Learned estimates of DFT results for possibly hypothetical materials

When Bi3AsS6 [Cmc21] (temperature: 300) is calculated with ML-r2SCAN+rVV10, the mean lattice thermal conductivity with one isotope of each element at 300 K by the Boltzmann equation in r2SCAN is 0.6 W/(m K).
We ran ML-r2SCAN+rVV10 on AgAu₂PSe₂ [P1, triclinic] (calculated at 300 K) and found that its isotopically pure lattice thermal conductivity is 1.4 W/(m K).
When Cu₂BeGeTe₄ [I4̄, tetragonal] is calculated with ML-r2SCAN+rVV10, the mean lattice thermal conductivity with one isotope of each element at 300 K by the Boltzmann equation in r2SCAN is 13 W/(m K).
When Cu₂PN₃ [Cmc2₁, orthorhombic] (temperature: 300) is calculated with ML-r²SCAN, the mean lattice thermal conductivity with one isotope of each element at 300 K by the Boltzmann equation in r2SCAN is 12 W/(m K).
We ran ML-r²SCAN on Na₂LiCe₃S₆ [C2/m, monoclinic] (calculated at 300 K) and found that its isotopically pure lattice thermal conductivity is 2.1 W/(m K).
When Ba2TaN3 [C2/c] (at 300 K) is calculated with ML-r²SCAN, the isotopically pure lattice thermal conductivity is 1.8 W/(m K).
When ReAlSi [Cmcm, orthorhombic] (calculated at 300 K) is calculated with ML-r²SCAN, the isotopically pure lattice thermal conductivity is 22 W/(m K).
We ran ML-r2SCAN+U on MoB₂O₆ [C2, monoclinic] (calculated at 300 K) and found that its isotopically pure lattice thermal conductivity is 4 W/(m K).
When dysprosium orthogallate [C2/c, monoclinic] (temperature: 300) is calculated with ML-r²SCAN, the mean lattice thermal conductivity with one isotope of each element at 300 K by the Boltzmann equation in r2SCAN is 5 W/(m K).
We ran ML-r²SCAN on SrTcO4I [C2/m] and found that its mean lattice thermal conductivity with one isotope of each element at 300 K by the Boltzmann equation in r2SCAN is 0.9 W/(m K).
We ran ML-r2SCAN+U on molybdenum tetrafluoride [I4/m, tetragonal] (calculated at 300 K) and found that its isotopically pure lattice thermal conductivity is 5 W/(m K).
When LaRbO₂ [P6₃/mmc, hexagonal] (temperature: 300) is calculated with ML-r²SCAN, the mean lattice thermal conductivity with one isotope of each element at 300 K by the Boltzmann equation in r2SCAN is 5 W/(m K).
When NbAlNi₂S₃O₃ [P1̄, triclinic] (calculated at 300 K) is calculated with ML-r2SCAN+U, the isotopically pure lattice thermal conductivity is 7 W/(m K).
When BaSrIn2Se5 [Pbca] (at 300 K) is calculated with ML-r2SCAN+rVV10, the isotopically pure lattice thermal conductivity is 0.8 W/(m K).
We ran ML-r2SCAN+U on Ba₂WO₂N₂ [C2/m, monoclinic] (calculated at 300 K) and found that its isotopically pure lattice thermal conductivity is 3.2 W/(m K).
When BeGa₂GeN₄ [I4̄, tetragonal] is calculated with ML-r2SCAN+rVV10, the mean lattice thermal conductivity with one isotope of each element at 300 K by the Boltzmann equation in r2SCAN is 94 W/(m K).